Estimates for ideal, clean interfaces

Within surrogate r²SCAN+rVV10, Ga2Te5 (121) covered by ThRh3 (100) (remark: this method failed a lab check: work of separation) is found to have an interfacial work of separation of 3.09 J/m2.

MgV2O6 (001) covered by LiTl (110) was studied in surrogate r²SCAN+rVV10 (remark: this method failed a lab check: work of separation), where its interfacial work of separation equals 0.85 J/m2.

Within surrogate r²SCAN+rVV10, Im-3m Mo(110) on I4/mcm TlInSe2(211) (remark: this method failed a lab check: work of separation) is found to have an interfacial work of separation of 2.47 J/m2.

AlTi4N3 (0001) covered by FeRh (110) was studied in surrogate r²SCAN+rVV10, where its interfacial work of separation equals 4.68 J/m2.

Within surrogate r²SCAN+rVV10, I-4 InPS4(100) on P21 Te2O5(100) is found to have an interfacial work of separation of 0.82 J/m2.

Within surrogate r²SCAN+rVV10, Pm-3m YZn(100) on Pm-3m MgPd(100) is found to have an interfacial work of separation of 3.62 J/m2.

Within surrogate r²SCAN+rVV10, Fe3Al (100) covered by BaNb7O9 (001) is found to have an interfacial work of separation of 2.81 J/m2.

Within surrogate r²SCAN+rVV10, Ta (100) covered by TiSb2 (101) is found to have an interfacial work of separation of 3.27 J/m2.